Surrogate-model predictions

crystal; symmetry; system; functional; result
α-quartz SiO2; -; first-neighbour pair formed by the O vacancy and interstitial Cr; surrogate HSE06; binding energy (Fermi level at mid-gap) 0.93 eV
diamond cubic silicon; -; pair made of vanadium at an interstitial site and Se on a lattice site; estimated hybrid DFT (HSE06); binding energy (positive if they attract) (Se_Si(+1) + vanadium_i(+1) → Se_Si–vanadium_i(+2)) 0.45 eV
monoclinic HfO2; -; Mg on the Hf site beside Fe on the Hf site; ML-estimated HSE06; binding energy (positive if they attract) (Fe_Hf(-2) + Mg_Hf(-2) → Fe_Hf–Mg_Hf(-4)) -0.73 eV
α-Al2O3; -; Be_Al-Cr_i complex; surrogate HSE06; binding energy (attraction positive) for Be_Al(-1) + Cr_i(-1) → Be_Al–Cr_i(-2) 0.11 eV
rutile SnO2; -; Nb_Sn-Y_Sn pair; ML-predicted HSE06; binding energy (positive if they attract) (Fermi level at mid-gap) 0.77 eV
wurtzite ZnO; -; first-neighbour pair formed by Br occupying one O site and C substituting for O; ML-HSE06; binding energy for all-neutral constituents 1.23 eV
CuAu-I ordered InGaAs2; P-4m2; N interstitial next to substitutional Zn on the In site, an ordered alloy; surrogate HSE06; binding energy (attraction positive) for Zn_In(-1) + N_i(+1) → Zn_In–N_i(0) 0.72 eV
wurtzite AlN; -; single Se atom replacing N with Y occupying one Al site as its nearest neighbour; ML-estimated HSE06; binding energy at E_F = the valence band's top 0.43 eV